1. mercury telluride/Ga<sub>0.75</sub>In<sub>0.25</sub>P, pseudomorphic on GaAs(110): ML-HSE06 + SOC (remark: this method failed a lab check) band offset CBM(In<sub>0.25</sub>Ga<sub>0.75</sub>P) − CBM(HgTe) 0.99 eV
2. Fd-3m LaPt<sub>2</sub> (111) grown on Cmcm niobium monoboride (010), lattice match 3: ML-r2SCAN+rVV10 (remark: this method failed a lab check) ideal work of separation (W<sub>sep</sub>) 3.55 J/m2
3. Au (Im-3m), single cobalt impurity atom: ML-r2SCAN meta-GGA heat of solution ΔH<sub>sol</sub> from the pure element 0.64 eV
4. Al4Tc2Rh2Au (P-4): ML-r2SCAN meta-GGA estimated band gap 0.00 eV
5. In<sub>0.1875</sub>Ga<sub>0.8125</sub>As<sub>0.0625</sub>Sb<sub>0.9375</sub>/In<sub>0.875</sub>Ga<sub>0.125</sub>As<sub>0.0625</sub>P<sub>0.9375</sub>, pseudomorphic on In<sub>0.875</sub>Al<sub>0.125</sub>As(001): ML-HSE06 + SOC (remark: this method failed a lab check) band offset CBM(In<sub>0.875</sub>Ga<sub>0.125</sub>As<sub>0.0625</sub>P<sub>0.9375</sub>) − CBM(In<sub>0.1875</sub>Ga<sub>0.8125</sub>As<sub>0.0625</sub>Sb<sub>0.9375</sub>) -0.35 eV
6. RbNaBeI<sub>4</sub> (P2<sub>1</sub>/m): ML-r2SCAN+rVV10 B<sub>0</sub> 14.2 GPa
7. ZnHfO<sub>3</sub> (R-3), neutral missing Hf atom, Hf-rich: ML-r2SCAN meta-GGA E<sub>f</sub> 15.09 eV
8. Ni<sub>21</sub>InRu<sub>20</sub> (Pm-3m): ML-r2SCAN meta-GGA (remark: without LO-TO splitting) ω<sub>max</sub>(Γ) 275 cm^-1
9. MgAl2Te4 (I-4), at 300 K: ML-r2SCAN+rVV10 isotopically pure lattice thermal conductivity 5.1 W/m-K
10. Sr<sub>3</sub>Sc<sub>2</sub>O<sub>6</sub> (I4/mmm), N substituting for O: ML-HSE06 hybrid DFT (remark: further charges may be stable) charge-state transition level (1-/0) referenced to the VBM 1.67 eV
11. Ti<sub>5</sub>TePtPb<sub>2</sub>O<sub>17</sub> (C2/m): ML-r2SCAN meta-GGA ΔE<sub>f</sub> -2.37 eV atom⁻¹
12. K2LiCrAs2 (Ibam), Cr on As's site, in the growth that favours it most: ML-r2SCAN with HSE06 band edges (remark: further charges may be stable) formation energy with the Fermi level at midgap 1.57 eV